formula & space group & system & functional & ionization energy [eV] \\
\hline
trigonal Fe$_3$Ca$_3$Se$_3$SO$_2$(0001) & P3m1, no. 156 & from the bulk band edges & ML-r²SCAN & 4.86 \\